Estimates, from a fitted model

For each compound: ML-estimated polycrystalline shear modulus [gigapascals]; ML-estimated formation energy [eV/atom]; ML-estimated Debye temperature [K]; ML-estimated volume per atom [Å³]
Cs₆Fe₅F₂₁ 13.8, -2.81, 224, 18.0
CsBiSe₂O₆ (Pnma) 15.5, -1.25, 207, 18.0
Al₀.₈Pd₆.₃₂W₀.₆₁₆Mo₀.₂₆₄ 70, -0.27, 303, 14.5
KBaF₃ 19.4, -3.67, 281, 20
CuSnInSe₃ 19.0, -0.47, 197, 25
Zr3Ir4 (R-3) 51, -0.86, 234, 17.3
TaNbMo₂O₈ (P4₂/mnm) 96, -2.52, 513, 11.4
Nd₃ScO₆ 62, -3.82, 417, 15.2